Calculated results with some random noise added

β-Ga<sub>2</sub>O<sub>3</sub>, titanium–hydrogen defect pair (Ti<sub>Ga</sub>–H<sub>i</sub>) | approximate DFT-HSE06 | binding energy (positive if they attract) (between neutral defects) 0.15 eV
monoclinic HfO<sub>2</sub> [P2<sub>1</sub>/c], fluorine–nitrogen defect pair (F<sub>O</sub>–N<sub>i</sub>) | approximate DFT-HSE06 (remark: F_O–N_i(-2) can rearrange into a lower defect; F_O–N_i can rearrange into a lower defect) | transition level above valence band (0/-2) 3.53 eV